Machine-learning estimates for possibly hypothetical materials.

ML-r²SCAN+rVV10 run on InSbS [C2/m] finished: hole effective mass = 0.51 m_0
ML-r²SCAN+rVV10 with HSE06 band edges run on Te2SO7 (010) [Pmn21] contacted by Nb3Te4 (10-10) [P63/m] (remark: this method failed a lab check) finished: electron barrier height = 1.31 eV
ML-DFT (r2SCAN) run on Cd in Ta at 900 K finished: segregation free energy at grain boundaries (ΔF_seg) = -0.40 eV
ML-DFT (r2SCAN) run on trigonal Mg2InGaO4 [P-3m1] finished: clamped-ion dielectric permittivity ε(∞) = 5.22
ML-DFT (r2SCAN) run on tetragonal Y2Pd8As [P4/mmm] finished: estimated electronic band gap = 0.00 eV
ML-hybrid DFT (HSE06) run on monoclinic Ca2Nb2O7 [Cc] finished: estimated electronic band gap = 4.31 eV
an ML model of a dielectric-dependent hybrid + spin-orbit coupling run on β-Al0.5In0.5GaO3/β-Al1.25In0.5Ga0.25O3 interface, coherently strained to (010)-oriented β-Al0.5In0.5GaO3 (remark: this method failed a lab check) finished: VBM of β-Al0.5In0.5GaO3 relative to β-Al1.25In0.5Ga0.25O3 = 0.33 eV
ML-r²SCAN on a learned potential's paths run on LiScO2 [I41/amd], O migration by the vacancy mechanism, charge: -2, path: the easiest finished: activation energy for migration = 0.95 eV